Task: estimate the ML-r2SCAN with spin–orbit coupling result for BaCdCl$_{2}$F$_{2}$ (C2/m).
Answer: conduction band spin splitting parameter α$_{c}$ 0.0000 eV Å